a KNbO3/YLu0.25In0.75O3 heterostructure on a (001) La0.5Y0.5Ga0.25Sc0.75O3 substrate was studied in an ML model of a dielectric-dependent hybrid + spin-orbit coupling (remark: this method failed a lab check), where its electron barrier from KNbO3 into YIn0.75Lu0.25O3 equals 2.47 eV.

Within an ML model of a dielectric-dependent hybrid + spin-orbit coupling, Sr0.5Ca0.5SnO3/SrSnO3 on BaZr0.5Ti0.5O3(001) (remark: this method failed a lab check) is found to have an electron barrier from Sr0.5Ca0.5SnO3 into SrSnO3 of -0.14 eV.

a LaInO3/KTaO3 heterostructure on a (001) La0.5Y0.5Ga0.75In0.25O3 substrate was studied in an ML model of a dielectric-dependent hybrid + spin-orbit coupling (remark: this method failed a lab check), where its electron barrier from LaInO3 into KTaO3 equals -1.54 eV.

a β-Al1.5In0.25Ga0.25O3/β-Ga1.25Al0.75O3 heterostructure on a (010) β-Al1.25Ga0.75O3 substrate was studied in an ML model of a dielectric-dependent hybrid + spin-orbit coupling (remark: this method failed a lab check), where its electron barrier from β-Al1.5In0.25Ga0.25O3 into β-Al0.75Ga1.25O3 equals -0.13 eV.

Within an ML model of a dielectric-dependent hybrid + spin-orbit coupling, a PbSn0.25Hf0.75O3/NaSb0.5Ta0.5O3 heterostructure on a (001) GdScO3 substrate (remark: this method failed a lab check) is found to have an electron barrier from PbHf0.75Sn0.25O3 into NaTa0.5Sb0.5O3 of 0.47 eV.

a Ca0.5Pb0.5Zr0.75Sn0.25O3/LaIn0.75Al0.25O3 heterostructure on a (001) PrScO3 substrate was studied in an ML model of a dielectric-dependent hybrid + spin-orbit coupling (remark: this method failed a lab check), where its electron barrier from Ca0.5Pb0.5Zr0.75Sn0.25O3 into LaAl0.25In0.75O3 equals 0.19 eV.

Within an ML model of a dielectric-dependent hybrid + spin-orbit coupling, a KNbO3/SrGe0.5Sn0.5O3 heterostructure on a (001) K0.5Ag0.5TaO3 substrate (remark: this method failed a lab check) is found to have an electron barrier from KNbO3 into SrSn0.5Ge0.5O3 of 0.30 eV.

an YScO3/NaSbO3 heterostructure on a (001) LaAl0.75Sc0.25O3 substrate was studied in an ML model of a dielectric-dependent hybrid + spin-orbit coupling (remark: this method failed a lab check), where its electron barrier from YScO3 into NaSbO3 equals -3.93 eV.